Surrogate-model predictions

Se on As's site next to Si on As's site in zinc-blende AlAs (F-43m) was studied in estimated HSE06 hybrid DFT, where its complex binding energy for (Se_{As}-Si_{As}) (q = 0) formed from Se_{As} (q = +1) + Si_{As} (q = -1) (energy released on pairing) equals 0.38 eV.
Substitutional Ag on the Hf site next to a H interstitial defect in monoclinic hafnium oxide (P21/c, no. 14) was studied in surrogate HSE06 hybrid DFT, where its complex binding energy for (Ag_{Hf}-H_{i}) (q = -2) formed from Ag_{Hf} (q = -3) + H_{i} (q = +1) (energy released on pairing) equals 1.46 eV.
Within ML-predicted HSE06 hybrid DFT, a F interstitial defect next to a K interstitial defect in 4H-silicon carbide (P63mc, no. 186) is found to have a complex binding energy for (F_{i}-K_{i}) (q = 0) formed from F_{i} (q = -1) + K_{i} (q = +1) (energy released on pairing) of 0.88 eV.
Within ML-predicted HSE06 hybrid DFT, substitutional Cl on the O site next to substitutional Ge on the In site in bixbyite indium oxide (Ia-3, no. 206) is found to have a complex binding energy for neutral pair from neutral constituents (energy released on pairing) of -0.34 eV.
Within surrogate HSE06 hybrid DFT, substitutional La on the In site next to a H interstitial defect in zinc-blende indium phosphide is found to have a complex binding energy for Fermi energy at the valence band edge (energy released on pairing) of 0.27 eV.
Substitutional Mg on the Al site next to a Mn interstitial defect in wurtzite aluminum nitride (P63mc, no. 186) was studied in ML-predicted HSE06 hybrid DFT, where its complex binding energy for (Mg_{Al}-Mn_{i}) (q = -1) formed from Mg_{Al} (q = -1) + Mn_{i} (q = 0) (energy released on pairing) equals 0.31 eV.
Within estimated HSE06 hybrid DFT, Ge on Ga's site next to Zn on Ga's site in beta-Ga2O3 (C2/m) is found to have a complex binding energy for neutral pair from neutral constituents (energy released on pairing) of 3.72 eV.
Within ML-predicted HSE06 hybrid DFT, substitutional Mg on the Al site next to substitutional Sc on the Al site in α-alumina (R-3c, no. 167) is found to have a complex binding energy for neutral pair from neutral constituents (energy released on pairing) of 0.24 eV.
Within surrogate HSE06 hybrid DFT, Sn on B's site next to Y on B's site in h-BN (P63/mmc) is found to have a complex binding energy for (Sn_{B}-Y_{B}) (q = +1) formed from Sn_{B} (q = +1) + Y_{B} (q = 0) (energy released on pairing) of 0.37 eV.
Substitutional As on the Hf site next to substitutional Ta on the Hf site in ordered Hf0.5Zr0.5O2 (Pc, no. 7) (an ordered alloy) was studied in estimated HSE06 hybrid DFT, where its complex binding energy for Fermi level at the host's own trapped hole's level (energy released on pairing) equals 0.17 eV.
Within ML-estimated HSE06 hybrid DFT, substitutional Si on the W site next to a Na interstitial defect in 2H-tungsten diselenide (P63/mmc, no. 194) is found to have a complex binding energy for neutral pair from neutral constituents (energy released on pairing) of 1.54 eV.
Ta on Ga's site next to interstitial C in wurtzite GaN (P63mc) was studied in surrogate HSE06 hybrid DFT, where its complex binding energy for (Ta_{Ga}-C_{i}) (q = +2) formed from Ta_{Ga} (q = +2) + C_{i} (q = 0) (energy released on pairing) equals 0.72 eV.
La on Ga's site next to S on As's site in zinc-blende GaAs (F-43m) was studied in ML-estimated HSE06 hybrid DFT, where its complex binding energy for (La_{Ga}-S_{As}) (q = +1) formed from La_{Ga} (q = 0) + S_{As} (q = +1) (energy released on pairing) equals 0.37 eV.
Substitutional Lu on the Mg site next to substitutional Te on the O site in rock-salt magnesium oxide was studied in ML-estimated HSE06 hybrid DFT, where its complex binding energy for (Lu_{Mg}-Te_{O}) (q = +1) formed from Lu_{Mg} (q = +1) + Te_{O} (q = 0) (energy released on pairing) equals 0.13 eV.
Substitutional P on the Si site next to substitutional Pd on the Si site in zinc-blende Si0.5Ge0.5 (F-43m, no. 216) (an ordered alloy) was studied in surrogate HSE06 hybrid DFT, where its complex binding energy for neutral pair from neutral constituents (energy released on pairing) equals 0.96 eV.
Within surrogate HSE06 hybrid DFT, substitutional K on the Zr site next to substitutional Mg on the Si site in zircon-type ZrSiO4 is found to have a complex binding energy for (K_{Zr}-Mg_{Si}) (q = -5) formed from K_{Zr} (q = -3) + Mg_{Si} (q = -2) (energy released on pairing) of -1.8 eV.